{"formula": "MoO5Pu", "sg": "Pcca", "xc": "ML-HSE", "real part of the refractive index": 2.1}
{"formula": "MgCr2CuO8", "sg": "I-4m2", "xc": "ML-HSE", "real part of the refractive index": 2.1}
{"formula": "Mg2MoO7S", "sg": "P21", "xc": "ML-r²SCAN", "real part of the refractive index": 1.7}
{"formula": "P4S13V2", "sg": "P-1", "xc": "ML-r2SCAN+rVV10 and HSE06", "real part of the refractive index": 2.2}
{"formula": "GaSb3Te12Zn6", "sg": "R3", "xc": "ML-r2SCAN and r2SCAN+rVV10", "real part of the refractive index": 3.3}
{"formula": "Ni2O4Zr", "sg": "C2/c", "xc": "ML-HSE", "real part of the refractive index": 2.1}
{"formula": "Zn2PtHfO6", "sg": "R-3c", "xc": "ML-HSE", "real part of the refractive index": 2.2}
{"formula": "BiGaPt2Zr2", "sg": "I-42d", "xc": "ML-r²SCAN", "real part of the refractive index": 4.2}
{"formula": "NiO6TeZn2", "sg": "C2/c", "xc": "ML-HSE", "real part of the refractive index": 2.0}
{"formula": "FNdO", "sg": "P4/nmm", "xc": "ML-HSE", "real part of the refractive index": 1.8}
{"formula": "LaO15P3W2", "sg": "P21", "xc": "ML-r2SCAN, of the electrons alone, at long wavelengths", "real part of the refractive index": 1.8}
{"formula": "AuAsS4", "sg": "P-1", "xc": "ML-r2SCAN and r2SCAN+rVV10", "real part of the refractive index": 2.4}
{"formula": "Ag2MgPbS4", "sg": "Pmn21", "xc": "ML-r2SCAN and r2SCAN+rVV10", "real part of the refractive index": 2.7}
{"formula": "NiCrO4", "sg": "Cmcm", "xc": "ML-HSE", "real part of the refractive index": 2.1}
{"formula": "Ba2O16Zr7", "sg": "R-3", "xc": "ML-HSE", "real part of the refractive index": 2.1}
{"formula": "Br9Cs3Fe2", "sg": "P63/mmc", "xc": "ML-r2SCAN+U+rVV10 and HSE06", "real part of the refractive index": 1.9}
{"formula": "Ba3Ca3Cd4F24Ni2", "sg": "Fmm2", "xc": "ML-HSE", "real part of the refractive index": 1.52}
{"formula": "SrTiZr2O7", "sg": "Cmcm", "xc": "ML-HSE", "real part of the refractive index": 2.0}
{"formula": "Ba2O5Ti", "sg": "I4mm", "xc": "ML-r²SCAN", "real part of the refractive index": 1.9}
{"formula": "Mg4Zn2SbAsN2", "sg": "I-4m2", "xc": "ML-HSE", "real part of the refractive index": 3.1}
{"formula": "Be4ZnB8P2N14", "sg": "P-1", "xc": "ML-r2SCANh, of the electrons alone, at long wavelengths", "real part of the refractive index": 2.0}
{"formula": "AlO2S2TlZn", "sg": "C2", "xc": "ML-HSE", "real part of the refractive index": 2.2}
{"formula": "CCaN2", "sg": "R-3m", "xc": "ML-r2SCANh, of the electrons alone, at long wavelengths", "real part of the refractive index": 1.8}
{"formula": "F6Fe3O6Rh4", "sg": "R3m", "xc": "ML-HSE", "real part of the refractive index": 2.2}